Estimated by a model fitted to DFT

- alpha-Al2O3 (space group R-3c), Mn on Al's site next to interstitial H: ML-predicted HSE binding energy (positive if they attract) (between neutral defects) 3.58 eV
- cubic diamond (carbon), Oᵢ-Fᵢ: surrogate HSE binding energy (positive if they attract) (between neutral defects) 1.63 eV